# Predictions of a model fitted to DFT (not calculations)

We ran ML-r²SCAN+D3 on amorphous As14Si9Se42Te35 (remark: a learned potential made the glass) and found that its predicted gap without tail states is 1.32 eV.

When F-43m AlP(110) on I41md TaAs(101) is calculated with ML-r²SCAN+rVV10 (remark: this method failed a lab check), the work of separation is 1.70 J/m².

We ran ML-r²SCAN+rVV10 with HSE06 band edges on Zr(0001)/ZrO2(100) (polar orthorhombic hafnia structure) and found that its electron barrier is 1.07 eV.

We ran ML-r²SCAN with HSE06 band edges on ZrGa2 on 4H-SiC(000-1) (remark: this method failed a lab check) and found that its electron barrier is 1.55 eV.

When monolayer GeSe in contact with As(01-12) is calculated with ML-r²SCAN+rVV10 with HSE06 band edges (remark: this method failed a lab check), the electron barrier is 1.17 eV.

We ran ML-r²SCAN on YBiRb2S4 (space group Cm) and found that its bulk modulus is 39.0 GPa.

We ran ML-r²SCAN+rVV10 on Pr8Ta7NbSi16 (space group P21/m) and found that its bulk modulus is 128 GPa.

We ran ML-r²SCAN on a (0001) slab of W10GaTi5Mg2CeN4 (space group R3m) and found that its work function is 3.29 eV.

When the interface of In0.4375Ga0.5625As0.75P0.25 with Hg0.625Zn0.25Mg0.125S, (001) orientation, at the in-plane lattice constant of InAs is calculated with ML-HSE06 + SOC (remark: this method failed a lab check), the electron barrier from the first layer into the second is -0.26 eV.

We ran ML-r²SCAN+rVV10 on a learned potential's paths on Bi vacancy diffusion in Bi2Pd3Sr2 (space group C2/m) (path: the easiest) and found that its migration barrier is 1.01 eV.

We ran ML-r²SCAN+rVV10 with HSE06 band edges on N on S's site in Ge4SeS3 (space group P-1) (in the growth that favours it most) (remark: further charges may be stable) and found that its formation energy with Fermi level in mid gap is 1.70 eV.

When a NbB contact to CdSe(10-10) is calculated with ML-r²SCAN with HSE06 band edges (remark: this method failed a lab check), the electron barrier is -0.14 eV.